Estimates for ideal, clean interfaces

Formula & Functional & Remark & Work of separation [J m-2] \\
\hline
Fm-3m VN(100) on P212121 BeO2H2(011) & surrogate r2SCAN+rVV10 & this method failed a lab check: work of separation & 0.5 \\
hexagonal Zn(0001) on hexagonal Sc$_{5}$Ge$_{3}$(10$\bar{1}$1) & surrogate r2SCAN+rVV10 & - & 1.94 \\
tetragonal TaAs(103) on orthorhombic Sr$_{2}$PdO$_{3}$(001) & surrogate r2SCAN+rVV10 & this method failed a lab check: work of separation & 0.61 \\
B2 TbMg(110) on perovskite GdGaO$_{3}$(001) & surrogate r2SCAN+rVV10 & this method failed a lab check: work of separation & 2.04 \\
Im-3m Nb(110) on Fm-3m Xe(100) & surrogate r2SCAN+rVV10 & this method failed a lab check: work of separation & 0.19 \\
tetragonal ZnF$_{2}$(100) on orthorhombic AlTaO$_{4}$(010) & surrogate r2SCAN+rVV10 & - & 1.2 \\
cubic ScSb(100) on hexagonal C(0001) & surrogate r2SCAN+rVV10 & - & 0.34 \\
tetragonal HfO$_{2}$(001) on monoclinic BiVO$_{4}$(010) & surrogate r2SCAN+rVV10 & - & 2.16 \\